Rough figures, taken from calculations and perturbed at random.

Modelling the 2D heterostructure MoSeS/WSeTe (remark: this method failed a lab check: barrier for holes) with approximate r²SCAN+rVV10 with HSE06 band edges, one finds that the ΔE_v (bottom layer relative to the top layer) is 1.54 eV.
Property: ΔE_v (bottom layer relative to the top layer); system: PtS2 on MoSi2N4 (remark: this method failed a lab check: barrier for holes); approximate r²SCAN+rVV10 with HSE06 band edges value: 0.9 eV.
Based on approximate r²SCAN+rVV10 with HSE06 band edges, the ΔE_v (bottom layer relative to the top layer) for the 2D heterostructure CaI2/WSi2N4 (remark: this method failed a lab check: barrier for holes) is estimated at about 1.47 eV.
Turning to PtSSe on WS2 (remark: this method failed a lab check: barrier for holes), the approximate r²SCAN+rVV10 with HSE06 band edges ΔE_v (bottom layer relative to the top layer) amounts to 0.1 eV.
Q: What is the approximate r²SCAN+rVV10 with HSE06 band edges ΔE_v (bottom layer relative to the top layer) for the 2D heterostructure WTe2/MoTeS (remark: unreliable, as it has next to no gap; this method failed a lab check: barrier for holes)? A: -1.01 eV.
Method: approximate r²SCAN+rVV10 with HSE06 band edges; property: ΔE_v (bottom layer relative to the top layer); structure: the 2D heterostructure MoSeTe/WTe2 (remark: this method failed a lab check: barrier for holes); value: about -0.13 eV.
Estimated ΔE_v (bottom layer relative to the top layer) for the 2D heterostructure WSe2/TiNBr (remark: unreliable, as it has next to no gap; this method failed a lab check: barrier for holes) (approximate r²SCAN+rVV10 with HSE06 band edges): -1.42 eV.
In the approximate r²SCAN+rVV10 with HSE06 band edges description of the 2D heterostructure PtS2/MoS2 (remark: this method failed a lab check: barrier for holes), the ΔE_v (bottom layer relative to the top layer) is about 0.50 eV.
For the ΔE_v (bottom layer relative to the top layer) for the 2D heterostructure MoTeS/SnSe2 (remark: this method failed a lab check: barrier for holes), the approximate r²SCAN+rVV10 with HSE06 band edges value is about -0.24 eV.
For reference, the approximate r²SCAN+rVV10 with HSE06 band edges ΔE_v (bottom layer relative to the top layer) for the 2D heterostructure ZrS2/PtSe2 (remark: this method failed a lab check: barrier for holes) is about 0.87 eV.
System: the 2D heterostructure PtSeTe/WSi2N4 (remark: this method failed a lab check: barrier for holes); functional: approximate r²SCAN+rVV10 with HSE06 band edges; ΔE_v (bottom layer relative to the top layer): about -0.83 eV.
The ΔE_v (bottom layer relative to the top layer) that approximate r²SCAN+rVV10 with HSE06 band edges assigns to the 2D heterostructure PtS2/MoxW1−xSe2 (x = 0.25) (remark: this method failed a lab check: barrier for holes) is 1.30 eV.
In approximate r²SCAN+rVV10 with HSE06 band edges, the ΔE_v (bottom layer relative to the top layer) associated with the 2D heterostructure WTeSe/PtS2 (remark: this method failed a lab check: barrier for holes) is -2.02 eV.
For the 2D heterostructure Ca(OH)2/MoxW1−xS2 (x = 0.25) (remark: this method failed a lab check: barrier for holes), the ΔE_v (bottom layer relative to the top layer) expected from approximate r²SCAN+rVV10 with HSE06 band edges is about 0.21 eV.
If you need the ΔE_v (bottom layer relative to the top layer) for the 2D heterostructure BiTeBr/In2Se3-tet (remark: this method failed a lab check: barrier for holes), approximate r²SCAN+rVV10 with HSE06 band edges gives about 0.8 eV.
Note on the 2D heterostructure PtTeSe/WTeS (remark: this method failed a lab check: barrier for holes): ΔE_v (bottom layer relative to the top layer) with approximate r²SCAN+rVV10 with HSE06 band edges is about -0.53 eV.
If approximate r²SCAN+rVV10 with HSE06 band edges is used for the 2D heterostructure HfNBr/GaGeTe (remark: this method failed a lab check: barrier for holes), the resulting ΔE_v (bottom layer relative to the top layer) is 1.49 eV.
With the approximate r²SCAN+rVV10 with HSE06 band edges functional, the ΔE_v (bottom layer relative to the top layer) for MoSe2 on GeBi2Te4 (remark: this method failed a lab check: barrier for holes) works out to 0.81 eV.
